Estimates, from a fitted model

For each compound: ML-estimated Young's modulus [GPa]; ML-estimated formation energy [eV atom⁻¹]; ML-estimated Debye temperature [K]; ML-estimated polycrystalline shear modulus [GPa]
Fe1.5Ge2.5N0.86: 203 -0.14 437 82
cobalt arsenide Co₅As₂: 147 -0.16 346 54
nickel aluminum boride Ni₂AlB₂: 254 -0.37 590 98
Ta-Fe-Sn-In compound Ta₀.₃₃Fe₀.₂₂Sn₀.₄₀₅In₀.₀₄₅: 174 -0.09 291 66
Mg-Al compound MgAl₂: 71 -0.04 443 27.6
Ge2Br2O: 22.1 -0.89 161 9.0
Ta0.92Ti0.08C0.94: 515 -0.76 605 221
La-Al-Ni compound LaAl₀.₄Ni₄.₆: 158 -0.31 368 58
Be-Bi compound Be₃Bi₂: 71 0.12 233 28.2
Ti₀.₆₅Ta₀.₁₁V₀.₂₄C₀.₉₇Au₀.₀₃: 452 -0.82 781 189
Ti₀.₂₉O₀.₇₁B₂ (P6/mmm): 325 -1.13 946 133
Ti-Ga compound Ti₀.₉₂Ga₀.₀₈: 126 -0.12 399 47.9
Ti₀.₂₅₂Sc₀.₁₀₈Ta₀.₄₃V₀.₂₁C: 474 -0.78 649 198
AlB₂Mo₂ (Cmmm): 376 -0.48 644 155
Fe-Co compound FeCo₂: 195 -0.06 442 75
Ta-Zr compound Ta₀.₃₂Zr₀.₆₈: 62 -0.06 162 23.0
tantalum molybdenum carbide Ta₀.₈Mo₀.₂C₀.₉₉: 491 -0.64 606 209
strontium titanium tin oxide Sr₂TiSnO₆: 233 -3.02 514 93
Ta0.3Fe0.7: 277 -0.14 404 104
Tl-Ru compound TlRu: 136 0.33 222 51
B₄.₂₂₂C₀.₉₅N₀.₀₅: 438 -0.14 1422 183
Nd₄Mn₁.₅₅Ni₀.₆Ag₀.₆₅Ge₄: 113 -0.76 282 45.5
Eu-Y compound Eu₀.₂₅Y₀.₇₅: 40.1 -0.03 180 16.7
cadmium iron nitride Cd₀.₁Fe₂.₉N₁.₀₉₈: 185 -0.06 420 69